ML estimates for known or invented materials.

We ran ML-HSE06 + spin-orbit coupling on the GaAs–In₀.₅Al₀.₅As₀.₅P₀.₅ heterointerface, strained to InAs (001) (remark: this method failed a lab check) and found that its valence band lineup (GaAs measured from In₀.₅Al₀.₅As₀.₅P₀.₅) is 0.53 eV.

When the In₀.₁₂₅Al₀.₆₈₇₅Ga₀.₁₈₇₅N–InₓAl₁₋ₓN (x = 0.1875) heterointerface, strained to GaN (0001) is calculated with ML-HSE06 + spin-orbit coupling (remark: this method failed a lab check), the valence band lineup (In₀.₁₂₅Al₀.₆₈₇₅Ga₀.₁₈₇₅N measured from In₀.₁₈₇₅Al₀.₈₁₂₅N) is -0.04 eV.

When the InₓGa₁₋ₓAs (x = 0.125)–In₀.₁₈₇₅Al₀.₁₈₇₅Ga₀.₆₂₅As heterointerface, strained to GaAs (001) is calculated with ML-HSE06 + spin-orbit coupling (remark: this method failed a lab check), the valence band lineup (In₀.₁₂₅Ga₀.₈₇₅As measured from In₀.₁₈₇₅Al₀.₁₈₇₅Ga₀.₆₂₅As) is 0.09 eV.

When the In₀.₅Al₀.₁₈₇₅Ga₀.₃₁₂₅As–In₀.₆₈₇₅Al₀.₁₂₅Ga₀.₁₈₇₅As₀.₁₈₇₅P₀.₈₁₂₅ heterointerface, strained to InP (001) is calculated with ML-HSE06 + spin-orbit coupling (remark: this method failed a lab check), the valence band lineup (In₀.₅Al₀.₁₈₇₅Ga₀.₃₁₂₅As measured from In₀.₆₈₇₅Al₀.₁₂₅Ga₀.₁₈₇₅As₀.₁₈₇₅P₀.₈₁₂₅) is 0.23 eV.